Estimates for ideal, clean interfaces

When P42/nmc Nb4O5(100) on I-42d CuAlSe2(110) is calculated with ML-r2SCAN+rVV10 (remark: this method failed a lab check: work of separation), the work of separation (WoS) is 1.83 J/m². When I4/mmm OsAl2(110) on Fd-3m Ge(100) is calculated with ML-r2SCAN+rVV10, the work of separation (WoS) is 2.53 J/m². We ran ML-r2SCAN+rVV10 on Pm-3n W(100) on F-43m BeSe(100) (remark: this method failed a lab check: work of separation) and found that its work of separation (WoS) is 2.55 J/m². We ran ML-r2SCAN+rVV10 on L12 Ni3Si(100)/polar orthorhombic ZrO2(110) (remark: this method failed a lab check: work of separation) and found that its work of separation (WoS) is 2.17 J/m².